Calculated results with some random noise added

approximate HSE06 gives Ga on Al's site next to Hf on Al's site in theta-Al2O3 a pair binding energy (Ga_Al(0) + Hf_Al(+1) → Ga_Al–Hf_Al(+1)) of -0.25 eV.
approximate HSE06 predicts that F at a site normally held by O next to the Y_Hf substitutional defect in monoclinic HfO2 [P21/c] has a position of the +1/0 level above the VBM of 0.07 eV.
approximate HSE06 predicts that substitutional As on the Ga sublattice beside substitutional As on the Ga sublattice in zinc-blende GaAs (remark: the host may rearrange around As_Ga–As_Ga(0)) has a binding energy of the 0 complex of 0.52 eV.
approximate HSE06 predicts that a single In vacancy adjacent to a single Si atom replacing In in bixbyite In2O3 (remark: the host may rearrange around Si_In–v_In(+3); the host may rearrange around Si_In–v_In(+2)) has a +3/+2 charge-state transition energy above the VBM of 0.34 eV.